Machine-learning estimates, not calculations

1. NiAl(110) on Ti-ended Ti2GaC(0001) (211 MAX structure): estimated r²SCAN+rVV10 (remark: this method has passed no lab check, and failed one on pairs that react) ideal work of separation 4.21 J m-2
2. ZrGe(010) (Pnma)/TaNi2(001) (I4/mmm) stack: estimated r²SCAN+rVV10 ideal work of separation 3.52 J m-2
3. ScAs(100) (Fm-3m)/Ca2PI(10-14) (R-3m) stack: estimated r²SCAN+rVV10 (remark: this method failed a lab check: work of separation) ideal work of separation 0.58 J m-2
4. Fm-3m Ni(110) on P213 PtAl(100): estimated r²SCAN+rVV10 ideal work of separation 3.56 J m-2
5. RuAl2(111) (Fddd)/BAs(110) (F-43m) stack: estimated r²SCAN+rVV10 ideal work of separation 2.09 J m-2
6. Bi(0001)/δ-MoN-structured MoN(0001): estimated r²SCAN+rVV10 (remark: this method has passed no lab check, and failed one on pairs that react) ideal work of separation 0.78 J m-2
7. Ru4Si3(001) (Pnma)/TaNi2(110) (I4/mmm) stack: estimated r²SCAN+rVV10 ideal work of separation 4.77 J m-2
8. CdP2(100) (Pna21)/PbSb2O6(10-12) (P-31m) stack: estimated r²SCAN+rVV10 ideal work of separation 1.3 J m-2
9. PbTiO3(100) (P4mm)/Tb2O2Te(103) (I4/mmm) stack: estimated r²SCAN+rVV10 ideal work of separation 1.73 J m-2
10. LaRh2(110) (Fd-3m)/Ca3SiO(001) (Pnma) stack: estimated r²SCAN+rVV10 (remark: this method failed a lab check: work of separation) ideal work of separation 1.88 J m-2
11. Nb3Te(110) (Pm-3n)/Nb5Te4(100) (I4/m) stack: estimated r²SCAN+rVV10 ideal work of separation 2.45 J m-2
12. CuAl(10-1) (C2/m)/CaS(100) (Fm-3m) stack: estimated r²SCAN+rVV10 (remark: this method failed a lab check: work of separation) ideal work of separation 1.05 J m-2
13. CdCN2(01-12) (R-3m)/GeAsSe(001) (Pnna) stack: estimated r²SCAN+rVV10 ideal work of separation 0.29 J m-2
14. Pm-3m YZn(110) on Pnma Ir2Si(010): estimated r²SCAN+rVV10 ideal work of separation 3.89 J m-2
15. Fm-3m DyH2(110) on Pnnm CaBr2(010): estimated r²SCAN+rVV10 (remark: this method failed a lab check: work of separation) ideal work of separation 0.51 J m-2
16. Ca(111)/TiAl-terminated antiperovskite-structured Ti3AlC(111): estimated r²SCAN+rVV10 (remark: this method has passed no lab check, and failed one on pairs that react) ideal work of separation 2.03 J m-2